Predictions of a model fitted to DFT for known or invented materials.

amorphous Ge12Sb18S70 | an ML model of a learned potential | density 3.15 g/cm³
Sr$_{2}$ErBiO$_{6}$ (P2$_{1}$/c, #14), at T = 300 K | ML-r²SCAN+U | isotopically pure lattice thermal conductivity 3.4 W/(m K)
HfAu on amorphous ZrO2 with 7 O/nm² between them | ML-r2SCAN (remark: a learned potential made the glass; this method failed a lab check) | effective work function 3.79 eV
(10$\bar{1}$6)-oriented TiTa$_{2}$C$_{3}$ surface (P$\bar{3}$m1, #164) | ML-LDA | surface energy 2.27 J/m²
o-phosphorus(V) oxide | ML-HSE06 | predicted band gap 7.68 eV
(1 0 3)-oriented Pr$_{2}$Cu$_{2}$V$_{3}$O surface (P4/nmm, #129) | ML-r2SCAN | surface energy 1.42 J/m²
KTe2Br5 (I4/mcm), (114) surface | ML-r²SCAN+rVV10 | surface energy 0.19 J/m²
amorphous Pb51Nb49 oxide | ML-r²SCAN+rVV10 (remark: a learned potential made the glass) | formation energy -2.30 eV/atom
W(110) on top of Ni$_{2}$Si(210) | ML-r²SCAN+rVV10 (remark: this method failed a lab check) | work of separation 4.84 J/m²
Th2YC2As (P63/mmc) | ML-r2SCAN | shear modulus 61 GPa
Ca4HgSe5 (R3m), Se vacancy | ML-HSE06 (remark: further charges may be stable) | transition level above valence band (0/-1) 1.93 eV
BaCu$_{2}$Se$_{2}$(100) covered by HoRh(100) | ML-r²SCAN+rVV10 with HSE06 band edges (remark: this method failed a lab check; 4f levels left out) | electron barrier 0.76 eV
amorphous Sb11Ge15Te74 | ML-r²SCAN+rVV10 (remark: a learned potential made the glass) | formation energy 0.07 eV/atom
Mn$_{2}$Au(103)/InSe(0001) [P6$_{3}$/mmc] interface | ML-r²SCAN+rVV10 (remark: this method failed a lab check) | work of separation 0.70 J/m²
Ca$_{2}$La$_{3}$Pd$_{4}$ (P2$_{1}$/c, #14) | ML-HSE06 | predicted band gap 0.00 eV
BaAgSb (P63/mmc), Sr on Ag's site | ML-HSE06 (remark: further charges may be stable) | transition level above valence band (+1/0) 0.47 eV
K$_{2}$MnCuS$_{2}$O$_{2}$ (Fddd, #70) | ML-HSE06 | predicted band gap 0.31 eV
amorphous B42Si33Y25 oxynitride with 18% N | ML-r²SCAN+rVV10 (remark: a learned potential made the glass) | density 3.18 g/cm³
Au$_{2}$MgSiSe$_{4}$ (Pmn2$_{1}$, #31) | ML-r2SCAN | static permittivity 9.7
amorphous Se86Mg7La7 oxynitride with 19% N | ML-r2SCAN (remark: a learned potential made the glass) | predicted gap with tail states 2.51 eV
AgRuIr (P-62m), Ru and Ag on each other's sites, charge: 0 | ML-r2SCAN | energy to exchange two nearby atoms 0.35 eV
(1 1 0)-oriented Na$_{2}$La$_{2}$Ag(BO$_{3}$)$_{3}$ surface (Ima2, #46) | ML-r2SCAN | ionization potential 4.30 eV
(0 0 1)-oriented Hf$_{4}$Ta$_{2}$MnNb$_{13}$ surface (Cm, #8) | ML-r2SCAN | work function 3.70 eV
amorphous Ge40In19Se24Te17 | ML-r2SCAN (remark: a learned potential made the glass) | static dielectric constant 28.4